Estimates, from a fitted model

# ML-estimated formation enthalpy [eV atom⁻¹]; ML-estimated bulk modulus K [gigapascals]
BaNi(CO3)2 = -2.0 72
Cs2C2O5 = -1.8 20.7
AgCo2 = 0.21 143
YCl5 = -1.8 11.9
DyNb3Pd10Pb = -0.49 167
K2In4O7 = -1.9 108
Rb2SeF6 = -2.3 17.8
Cd0.97Al0.03Ga2Se3.93 = -0.75 42.3
Hf6Si5 = -0.9 157
Cl3SnTl = -1.1 19.6
CaGaSiO4F = -3.1 124
H4BrNO4 = -0.30 13.8
Cs3N = -0.11 10.3
Sn0.93Fe0.07O2 = -2.0 214
K2Eu3PdBr6Cl6 = -2.0 20.5
CaNi(CO3)2 = -2.0 104